- Sr3PTa3O11(O2) (P31): ML-r2SCAN static dielectric constant 17.2
- ordered SrW0.5Mo0.5O4 (I-4): ML-r2SCAN static dielectric constant 9.5
- CuCa2TeH6 (P-1): ML-r2SCAN static dielectric constant 13.2
- WMoAmRbO8 (C2/c): ML-r²SCANh static dielectric constant 10.9
- SnRhNb (F-43m): ML-r2SCAN static dielectric constant 32.9
- TlSc3Te4N12O44 (I4mm): ML-r2SCAN static dielectric constant 8.3
- GdLi3As2 (P-3m1): ML-r2SCAN static dielectric constant 26.9
- CuSiSeTe (I212121): ML-r2SCAN static dielectric constant 11.5
- Al3Be2BO8 (P21/m): ML-r²SCAN and HSE06 static dielectric constant 8.3
- V5Mg11O16 (P4/mmm): ML-r²SCAN+U and HSE06 static dielectric constant 9.4
- Sr4GeTi3O12 (R3m): ML-r2SCAN static dielectric constant 71
- tapiolite ferrous tantalate: ML-r²SCAN+U, with HSE06's ε∞ static dielectric constant 32.1
- HfMgTb2O6 (P21/c): ML-r²SCANh static dielectric constant 20.7
- Bi2Ca2Sr2S (I4/mmm): ML-r²SCAN and r²SCAN+rVV10 static dielectric constant 26.0
- Ni3Cs4Cl10 (Cmce): ML-r²SCAN+U and HSE06 static dielectric constant 5.97
- Ag2BeGeTe4 (I-4): ML-HSEsol static dielectric constant 11.4